Neural-network predictions for real and hypothetical materials (not simulated directly):

Compound	Space group	System	Theory	Remark	Result
U₂Mn₉Nb₃Sb₂Mo₃P₁₅	No. 143	(202̄1) surface	ML-r2SCAN meta-GGA	-	surface energy 1.39 J/m2
Te₅H₅C₃N₃	No. 2	-	ML-r2SCAN+rVV10	-	estimated band gap 0.74 eV
amorphous B81La19 oxide	-	-	ML-r2SCAN+rVV10	a learned potential made the glass	Young's modulus 57 GPa
Ba₂LaMn₃O₇	No. 47	-	ML-r2SCAN+U	-	estimated band gap 0.00 eV